Surrogate-model predictions

Formula  Functional  Remark  Work of separation [J/m²]
PtSb(10-10) [P6_3/mmc] on Ta3Al2C(110) [P4_132]  surrogate r2SCAN+rVV10  -  2.99
yttrium dihydride (111) [Fm-3m] on chromium tribromide (0001) [R-3]  surrogate r2SCAN+rVV10  this method failed a lab check: work of separation  0.61
TiTc(100) [Pm-3m] on Ti6O(10-10) [P-31c]  surrogate r2SCAN+rVV10  -  5.52
Cu3Al(100) [Pmmn] on YRh2(110) [Fd-3m]  surrogate r2SCAN+rVV10  -  3.17
platinum silicide (101) [Pnma] on Ge4As2Te7(0001) [R-3m]  surrogate r2SCAN+rVV10  this method failed a lab check: work of separation  1.05
titanium monoselenide (10-10) [P6_3/mmc] on AlInN2(110) [Pmc2_1] [wurtzite (10-10)]  surrogate r2SCAN+rVV10  this method failed a lab check: work of separation  1.57
TaNi3(010) [Pmmn] on Fe3Al2Si4(001) [Cmcm]  surrogate r2SCAN+rVV10  -  5
cadmium metaarsenate (10-10) [P-31m] on barium chloride (100) [Pnma]  surrogate r2SCAN+rVV10  -  0.47
palladium(111) [Fm-3m] on indium fluoride (0001) [R-3c]  surrogate r2SCAN+rVV10  this method failed a lab check: work of separation  0.81
Ti2GaN(0001) [P6_3/mmc] on SrGa4(112) [I4/mmm]  surrogate r2SCAN+rVV10  -  3.08
germanium selenide (100) [Pnma] on magnesium cyanamide (11-20) [R-3m]  surrogate r2SCAN+rVV10  -  0.38
lead bromide (001) [Pnma] on hafnium oxide (111) [Fm-3m]  surrogate r2SCAN+rVV10  -  0.37